Surrogate-model predictions

bulk 2H-WSe2, In on W's site next to a vacancy of W by ML-HSE06 (remark: shallow levels aren't counted) → E(-2/-3) − E_VBM 1.1 eV
β-Ga2O3, Be on Ga's site next to interstitial F by surrogate HSE06 → binding energy for E_F pinned at the conduction band's bottom -0.2 eV
zinc-blende AlAs, Sc_Al substitution beside a Mg_Al substitution by ML-HSE06 → energy released by the reaction Mg_Al(-1) + Sc_Al(0) → Mg_Al–Sc_Al(-1) 0.01 eV
2H-AlN, single Nb atom replacing Al with one C atom in place of a host N atom as its nearest neighbour by ML-HSE06 → binding energy with pair and constituents neutral 3.34 eV
fluorite CaF2, nearest-neighbour configuration of the Ga-on-F substitution and substitutional Al on the Ca site by ML-predicted HSE06 (remark: shallow levels aren't counted) → +1/0 thermodynamic level below the CBM 4.42 eV
ZnTe [F-43m], migration of interstitial Ta, zinc-blende, charge +3 by estimated r2SCAN → migration barrier 1.48 eV
wurtzite ZnO [P63mc], one F atom in place of a host O atom next to a single Zr atom replacing Zn by ML-predicted HSE06 → fixed-charge binding energy (q = +1) -0.73 eV
monoclinic HfO2 [P21/c], first-neighbour pair formed by the La-on-Hf substitution and a single N interstitial by surrogate HSE06 (remark: shallow levels aren't counted) → +1/0 charge-state transition energy above the VBM 2.13 eV
tungstenite (WS2) [P63/mmc], Mg on W's site next to N on S's site by ML-HSE06 → reaction energy gain for Mg_W(0) + N_S(-1) → Mg_W–N_S(-1) 0.58 eV
4H-SiC, nearest-neighbour pair of one C atom in an interstitial position and one F atom in place of a host C atom by ML-HSE06 (remark: shallow levels aren't counted) → transition level above valence band (+2/+1) 0.13 eV
β-Si3N4 [P63/m], V_Si defect with the Hf_Si substitutional defect as its nearest neighbour by estimated HSE06 → binding energy of the neutral pair 1.34 eV
zinc-blende InP [F-43m], O occupying one P site and a single P vacancy on neighbouring sites by ML-HSE06 (remark: shallow levels aren't counted) → ε(+2/0) measured down from the conduction band edge 0.61 eV
Hf0.5Zr0.5O2 in hafnia's polar orthorhombic form, with Hf and Zr in alternate (001) planes, C on the Hf sublattice immediately neighbouring interstitial F by ML-HSE06 (remark: shallow levels aren't counted) → ε(-3/-5) − E_V 5.15 eV
germanium, Hf on Ge's site next to interstitial Li by surrogate HSE06 → energy gain upon Hf_Ge(0) + Li_i(+1) → Hf_Ge–Li_i(+1) 0.14 eV
bixbyite In2O3, Ga(i) [+1] by estimated r2SCAN → migration barrier 1.1 eV
wurtzite GaN, one S atom in place of a host N atom paired with Mo occupying one Ga site at nearest-neighbour distance by ML-estimated HSE06 (remark: shallow levels aren't counted) → transition level below conduction band (+2/+1) 1.41 eV
zinc-blende SiGe [F-43m], Al_Ge-Bi_Si complex, an ordered alloy by estimated HSE06 → complex binding energy, Al_Ge(-1) + Bi_Si(+1) → Al_Ge–Bi_Si(0) 0.62 eV
bixbyite Sc2O3, 1NN complex of one Ta atom in place of a host Sc atom with F substituting for O by ML-estimated HSE06 → binding energy in the neutral charge state 0.49 eV
Ni [Fm-3m], Fe migration by the vacancy mechanism, fcc, on Ni's site, paired with a vacancy of Ni by estimated r2SCAN → migration barrier 1.2 eV
bulk 2H-MoS2, Si on Mo's site next to Ti on Mo's site by surrogate HSE06 → neutral binding energy 0.22 eV
crystalline InGaZnO4, with Ga and Zn ordered in rows, Ca on Ga's site next to La on Ga's site by surrogate HSE06 → binding energy (positive if they attract) (Ca_Ga(-1) + La_Ga(0) → Ca_Ga–La_Ga(-1)) 0.08 eV
YF3 [Pnma], interstitially diffusing Sn with charge +4, orthorhombic by ML-predicted r2SCAN → long-range migration barrier 2.12 eV
monoclinic ZrO2, substitutional In on the Zr sublattice next to an extra, interstitial F atom by surrogate HSE06 (remark: shallow levels aren't counted) → ε(0/-2) − E_V 1.69 eV
rhombohedral LaAlO3, complex of Be in place of one La atom and W replacing an Al atom by surrogate HSE06 → binding energy, neutral complex from neutral partners 4.54 eV